Estimates from a network trained on simulations (not calculations):

compound, symmetry, case, theory, remark, result
Ca2Mg3SiAs2S10, "P21, No. 4", -, ML-r²SCAN+rVV10, -, heat of formation -1.29 eV/atom
CrIr7, "P4/mmm, No. 123", (113) surface, ML-RPBE, -, WF 5.09 eV
Hf3N, "P21/m, No. 11", (010) surface, ML-r2SCAN meta-GGA, -, WF 3.52 eV
"a-Si-Y-Sc-O-N (cation ratio Si:Y:Sc = 86:9:5, N/(N+O) = 0.19)", -, -, ML-r2SCAN meta-GGA, a learned potential made the glass, predicted band gap E_g including band-tail states 3.66 eV
amorphous aluminum titanium oxide (Ti/(Al+Ti) = 0.21), -, -, ML-r2SCAN meta-GGA, a learned potential made the glass, predicted band gap E_g including band-tail states 3.17 eV
amorphous Ge85Al15 oxide, -, -, ML-r2SCAN meta-GGA, a learned potential made the glass, low-frequency dielectric constant 6.03
Al3InTe3, "R3m, No. 160", -, ML-DD-RSH-CAM with spin-orbit coupling, -, predicted E_g 1.14 eV
Er2FeCo3, "P63/mmc, No. 194", (10-10) surface, ML-r2SCAN meta-GGA, -, surface formation energy 1.64 J m-2
KBrO3 (potassium bromate), "R3m, No. 160", (11-20) surface, an ML model of the study of adsorption in HSE06+D4 (starting from r²SCAN's structures), -, ΔE_ads(OH) at the HSE06-D4 level 1.90 eV
BaMg7O8, "P3m1, No. 156", (20-21) surface, ML-r2SCAN meta-GGA, -, ionization energy 4.11 eV
V in Pt at 550 K, -, -, ML-r2SCAN meta-GGA, -, free energy change per solute atom on segregation from the bulk to grain boundaries 0.00 eV
Ca3BN3, "P4/mmm, No. 123", S_N, "an ML model of the study of a defect (r²SCAN, against HSE06's band edges, with one trapped carrier's self-interaction removed)", further charges may be stable, E_f(defect) at E_F = (E_V + E_C)/2 for the most favorable chemical potentials 0.68 eV